Approximate values from a learned model for possibly hypothetical materials (not first-principles results)

We ran ML-r²SCAN+rVV10 with HSE06 band edges on orthorhombic RuSb₂(110) grown on cubic Cu₃NbSe₄(100) and found that its E_v(RuSb₂) - E_v(Cu₃NbSe₄) is 0.60 eV.
When the (010) facet of CuSbSr [Pnma, orthorhombic] is calculated with ML-r²SCAN, the E_vac − E_F is 3.24 eV.
We ran ML-r²SCAN+rVV10 with HSE06 band edges on a Fe_Ge center in Ag₂CdGeSe₄ [I-42m, tetragonal] (remark: further charges may be stable) and found that its (+/0) charge transition level above the VBM is 0.22 eV.
We ran ML-r²SCAN on the (101) facet of InTh₃N₅ [P4/ncc, tetragonal] and found that its IP is 4.04 eV.
When HfGa₂/Si(110) is calculated with ML-r²SCAN, the interfacial energy γ is 0.84 J/m2.
We ran ML-HSE06+SOC on the junction between InGaAs (In content 50%) and InGaP (In content 93.75%), pseudomorphic on GaAs(001) (remark: this method failed a lab check) and found that its E_c(In₀.₉₃₇₅Ga₀.₀₆₂₅P) - E_c(In₀.₅Ga₀.₅As) is 0.21 eV.
When the (410) facet of ScMgSi₂ [Pnma, orthorhombic] is calculated with ML-r²SCAN, the E_vac − E_F is 4.03 eV.
When the LuCl(GeH)₂ bilayer is calculated with ML-r²SCAN+rVV10 (remark: this method failed a lab check), the W_sep is 0.359 J/m2.
We ran ML-r²SCAN on Mn and Ni on each other's sites in MnNi3 [Pm-3m] (charge: 0) and found that its close anti-site pair energy is 1.06 eV.
We ran ML-r²SCAN on CdAu₂F₈ [P2₁/c, monoclinic] and found that its predicted band gap is 2.46 eV.
When the junction between β-(In₀.₂₅Ga₀.₇₅)₂O₃ and β-Al₀.₂₅In₀.₂₅Ga₁.₅O₃, pseudomorphic on β-Al₁.₅In₀.₅O₃(010) is calculated with an ML model of a dielectric-dependent hybrid+SOC (remark: this method failed a lab check), the E_c(β-Al₀.₂₅In₀.₂₅Ga₁.₅O₃) - E_c(β-In₀.₅Ga₁.₅O₃) is 0.49 eV.
We ran an ML model of the study of adsorption in HSE06 (starting from r²SCAN+rVV10's structures) on the (100) facet of HfGe₈Si₃Se₂₄ [C2, monoclinic] and found that its ΔE_ads(CO) at the HSE06 level is -0.29 eV.
When TiCu/6H-SiC(0001) is calculated with ML-r²SCAN with HSE06 band edges (remark: this method failed a lab check), the electron injection barrier is 0.94 eV.
We ran ML-r²SCAN+rVV10 on the (100) facet of RbTaV₂Te₃ [P2₁/m, monoclinic] and found that its E_vac − E_F is 2.79 eV.
When PtInSb [P3m1, trigonal] is calculated with ML-DFT-LDA, the bulk modulus is 108 GPa.
When RaHgF4 [P4/mmm] is calculated with ML-r²SCAN+rVV10, the bulk modulus is 77 GPa.